| Formula | Symmetry | Case | Functional | Remark | E(0/-) - E<sub>VBM</sub> [eV] |
|---|---|---|---|---|---|
| trigonal ZnCaO<sub>2</sub> | P3<sub>1</sub>21 | Cl on the O site | ML-r2SCAN with HSE06 band edges | further charges may be stable | 3.96 |
| triclinic C<sub>32</sub>H<sub>28</sub>F<sub>6</sub>N<sub>8</sub>O<sub>4</sub>Zn | P-1 | Cl on the F site | ML-HSE06 | further charges may be stable | 4.47 |
| monoclinic ZnSr<sub>5</sub>O<sub>6</sub> | C2/m | Mo on the Zn site | ML-HSE06 | further charges may be stable | 4.10 |
| monoclinic Al<sub>2</sub>Ag<sub>2</sub>TeSe<sub>3</sub> | C2 | N on the Se site | ML-r2SCAN+rVV10 with HSE06 band edges | further charges may be stable | 0.18 |
| orthorhombic SiSnS<sub>3</sub> | Pnma | Cr on the Si site | ML-r2SCAN+rVV10 with HSE06 band edges | further charges may be stable | 0.96 |
| hexagonal indium arsenide | P6<sub>3</sub>mc | P on the As site | ML-r2SCAN+rVV10 with HSE06 band edges | further charges may be stable | 1.09 |
| majindeite (Mo<sub>3</sub>Mg<sub>2</sub>O<sub>8</sub>) | - | Nb on the Mo site | ML-HSE06 | further charges may be stable | 1.78 |
| trigonal Cd<sub>2</sub>SrSb<sub>2</sub> | P-3m1 | Zn on the Sr site | ML-r2SCAN+rVV10 with HSE06 band edges | further charges may be stable | 0.56 |
| hexagonal CuY<sub>3</sub>GeSe<sub>7</sub> | P6<sub>3</sub> | Sb on the Ge site | ML-r2SCAN with HSE06 band edges | further charges may be stable | 1.36 |
| DyYCu2S4 | P-1 | S vacancy | ML-r2SCAN+rVV10 with HSE06 band edges | further charges may be stable; 4f levels left out | 2.18 |
| monoclinic BiSb<sub>7</sub>Te<sub>12</sub> | C2/m | C on the Sb site | ML-r2SCAN+rVV10 with HSE06 band edges | further charges may be stable | 0.00 |
| rhombohedral germanium selenide | R3m | Zn on the Ge site | ML-r2SCAN+rVV10 with HSE06 band edges | further charges may be stable | 0.63 |